Machine-learning estimates, not calculations

Within ML-predicted HSE06, a defect pair of a substitutional Be impurity at the Zn site and a substitutional N impurity at the O site in IGZO [No. 10] (ordered arrangement of the alloy atoms) is found to have a binding energy of the complex for Be_Zn (q = 0) + N_O (q = +2) ⇌ (Be_Zn–N_O) (q = +2) (energy released on pairing) of 0.75 eV.